Calculated results with some random noise added

Within approximate HSE06, an yttrium–zirconium defect pair (Y_Al–Zr_Al) in alpha-alumina is found to have a binding energy Eb for Y_Al[0] + Zr_Al[+] -> (Y_Al–Zr_Al)[+] (energy released on pairing) of -0.12 eV.
A fluorine–tin defect pair (F_O–Sn_Hf) in monoclinic hafnium oxide [P2_1/c, no. 14] was studied in approximate HSE06, where its binding energy Eb for F_O[+] + Sn_Hf[2-] -> (F_O–Sn_Hf)[-] (energy released on pairing) equals 0.89 eV.